La2Te2S (R-3m) by ML-r2SCAN+rVV10 → mean atomic volume 34.0 Å³ per atom
BiGaO3 (Pm-3m) by ML-DFT-r2SCAN → combined IR intensity of all vibrational modes 5709 km/mol
glassy 47.6GeO2-29.2ZrO2-8.1Ta2O5-15.1TiO2 (mol%) by ML-r2SCAN with HSE06's shift (remark: a learned potential made the glass; this method failed a lab check) → index of refraction (n) for 633 nm light 1.961
Sr2Ga5Sn (Cmcm), (0 0 1) facet by ML-DFT-r2SCAN → direction-averaged surface stress (tensile positive) 0.91 N/m
Sr2BeTeS2 (P-43m) by ML-r2SCAN+rVV10 → universal anisotropy index A^U 0.48
Ba3SrFe4F20 (P4/mmm) by ML-r2SCAN+U → electron density-of-states effective mass 26.4 m_e
Au7SnSb2 (I4/mmm) by ML-DFT-r2SCAN → interband imaginary permittivity ε″ at 3 eV 9.0
AgPd2F6 (P4_2/mnm) by ML-DFT-r2SCAN → zero-point vibrational energy 41.2 meV per atom
Hf2Nb3Si (P6_3/mmc) by ML-DFT-r2SCAN → interband imaginary permittivity ε″ at 1.5 eV 35.0
ZrZnAl3 (I4mm) by ML-DFT-r2SCAN → 650 nm reflectance 57.8 %
K2CuAs (Cmcm) by ML-DFT-HSE06 → mean atomic volume 28.4 Å³ per atom
Sr3CaBe2ZnNi2O9 (Cmcm) by ML-DFT-r2SCAN → r2SCAN-calculated gap in the absence of spin-orbit effects 1.86 eV